Estimated by a model fitted to DFT

Compound & Space group & System & Method & Remark & Result \\
\hline
ZrHfO4 & #7 & nitrogen at the oxygen position paired with yttrium at the hafnium position, chemically ordered alloy & ML-estimated HSE06 & shallow levels aren't counted & (0/2−) transition level above the valence band 2.17 eV \\
hexagonal GaN & - & calcium at the gallium position paired with lanthanum at the gallium position & ML-estimated HSE06 & shallow levels aren't counted & (1+/0) donor level above the valence band 0.22 eV \\
α-quartz SiO2 & - & iron at the silicon position paired with an oxygen vacancy & ML-estimated HSE06 & shallow levels aren't counted & acceptor ionization energy (0/1−) 3.91 eV \\
sapphire (Al2O3) & - & beryllium at the aluminum position paired with iron at the aluminum position & surrogate HSE06 & shallow levels aren't counted & (3+/2+) triple donor level above the valence band 0.04 eV \\
HfO2 & #29 & nitrogen at the oxygen position paired with sodium at the hafnium position & surrogate HSE06 & shallow levels aren't counted & (1+/0) donor level above the valence band 1.98 eV \\
wurtzite AlN & - & lithium at the aluminum position paired with an oxygen interstitial defect & ML-predicted HSE06 & shallow levels aren't counted & (2−/4−) transition level above the valence band 4.23 eV \\
4H-SiC & - & gold at the silicon position paired with boron at the carbon position & estimated HSE06 & shallow levels aren't counted & acceptor ionization energy (0/1−) 1.16 eV \\
C & #227 & substitutional germanium impurity paired with a cobalt interstitial defect & estimated HSE06 & shallow levels aren't counted & acceptor ionization energy (0/1−) 4.41 eV \\
tetragonal GeO2 & - & manganese at the germanium position paired with antimony at the germanium position & ML-HSE06 & shallow levels aren't counted & (1+/0) donor level above the valence band 2.05 eV \\
cubic BN & - & manganese at the boron position paired with tantalum at the boron position & surrogate HSE06 & shallow levels aren't counted & (2+/1+) double donor level above the valence band 1.59 eV \\
monoclinic ZrO2 & #14 & zirconium vacancy paired with a carbon interstitial defect & ML-estimated HSE06 & shallow levels aren't counted & (2−/3−) triple acceptor level above the valence band 4.12 eV \\
bixbyite In2O3 & Ia-3 & Mg on In's site next to interstitial Cl & estimated HSE06 & shallow levels aren't counted & (1+/0) donor level above the valence band 0.45 eV \\
wurtzite BeO & - & sulfur at the oxygen position paired with a native beryllium interstitial & estimated HSE06 & shallow levels aren't counted & (2+/0) transition level above the valence band 6.24 eV \\
ZB InP & - & gallium at the indium position paired with manganese at the indium position & ML-HSE06 & shallow levels aren't counted & acceptor ionization energy (0/1−) 0.52 eV \\
ceria (CeO2) & - & tellurium at the oxygen position paired with a carbon interstitial defect & ML-predicted HSE06 & shallow levels aren't counted & (4+/2+) transition level above the valence band 2.34 eV \\
Si-I & - & substitutional arsenic impurity paired with a substitutional lanthanum impurity & surrogate HSE06 & shallow levels aren't counted & (1+/0) donor level above the valence band 0.35 eV \\
CuAu-type GaInAs2 & - & copper at the gallium position paired with lutetium at the indium position, chemically ordered alloy & ML-estimated HSE06 & shallow levels aren't counted & acceptor ionization energy (0/1−) 0.09 eV \\
cubic GaSb & - & fluorine interstitial defect paired with a nickel interstitial defect & ML-estimated HSE06 & shallow levels aren't counted & (1+/1−) transition level above the valence band 0.06 eV \\
HfSiO4 & I41/amd & Ge on Hf's site next to interstitial Hf & ML-estimated HSE06 & shallow levels aren't counted & (2+/1+) double donor level above the valence band 4.16 eV \\
cubic ZnS & - & titanium at the zinc position paired with a hydrogen interstitial defect & estimated HSE06 & shallow levels aren't counted & (3+/2+) triple donor level above the valence band 0.82 eV \\
zinc-blende GaAs & - & molybdenum at the gallium position paired with phosphorus at the arsenic position & surrogate HSE06 & shallow levels aren't counted & (2+/1+) double donor level above the valence band 0.1 eV \\
beta-Si3N4 & - & sodium at the silicon position paired with titanium at the silicon position & surrogate HSE06 & shallow levels aren't counted & (1−/2−) double acceptor level above the valence band 2.22 eV \\